Crystal; Space group; System; Method; Remark; Result
InxGa1−xAs (x = 0.25)/GaAs1−xPx (x = 0.1875) heterojunction, pseudomorphic on GaAs(110); -; -; ML-HSE06 + spin-orbit coupling; this method failed a lab check; VBM of In0.25Ga0.75As relative to GaAs0.8125P0.1875 0.20 eV
Sr4HfSn3O12; Cmmm; (021) surface; ML-r2SCAN+rVV10; -; surface formation energy 1.53 J/m2